Properties predicted by machine learning for known or invented materials (not first-principles results).

With ML-r²SCAN shifted to the HSE06 gap, we obtain for Nd4GaSbS9 (Aea2) a birefringence Δn at long wavelengths of 0.098.
Calculations on Li2LaAlB4O12 (P63/mmc) with ML-r²SCAN+U shifted to the HSE06 gap yield a birefringence Δn at long wavelengths of 0.143.
With ML-r²SCAN shifted to the HSE06 gap, we obtain for Ba9GdCd2SbO18 (P21/c) a birefringence Δn at long wavelengths of 0.0234.
Calculations on Na(CH4ON2)Cl·H2O (C2) with ML-r²SCAN+rVV10 shifted to the HSE06 gap yield a birefringence Δn at long wavelengths of 0.118.
With ML-r²SCAN+rVV10 shifted to the HSE06 gap, we obtain for TiGa7Te11Se4 (P2/m) a birefringence Δn at long wavelengths of 0.31.
Calculations on CsPbLaCl6 (P-31c) with ML-r²SCAN+rVV10 shifted to the HSE06 gap yield a birefringence Δn at long wavelengths of 0.040.
With ML-r²SCAN+rVV10 shifted to the HSE06 gap, we obtain for Ge16F16N5 (P21) a birefringence Δn at long wavelengths of 0.160.
Calculations on InS4 (C2/c) with ML-r²SCAN+rVV10 shifted to the HSE06 gap yield a birefringence Δn at long wavelengths of 0.28.
With ML-r²SCAN+rVV10 shifted to the HSE06 gap, we obtain for MgHgBr4 (R-3m) a birefringence Δn at long wavelengths of 0.044.
With ML-r²SCAN shifted to the HSE06 gap, we obtain for KLiU2S5 (I4/mcm) a birefringence Δn at long wavelengths of 0.30.
With ML-r²SCAN shifted to the HSE06 gap + spin-orbit coupling, we obtain for GdH13N10Cl2O2 (P-4) a birefringence Δn at long wavelengths of 0.031.
With ML-r²SCAN+U shifted to the HSE06 gap, we obtain for Y3PbO6 (P212121) a birefringence Δn at long wavelengths of 0.064.
Calculations on Na2Sc2B2TeO10 (P21/c) with ML-r²SCAN shifted to the HSE06 gap yield a birefringence Δn at long wavelengths of 0.037.
Calculations on Li2Nb2SeS3 (P3m1) with ML-r²SCAN shifted to the HSE06 gap yield a birefringence Δn at long wavelengths of 0.83.
Calculations on Ag2HfGeO5 (Pnma) with ML-r²SCAN shifted to the HSE06 gap yield a birefringence Δn at long wavelengths of 0.034.
Calculations on BaSrLaRuO6 (Cm) with ML-r²SCAN shifted to the HSE06 gap yield a birefringence Δn at long wavelengths of 0.029.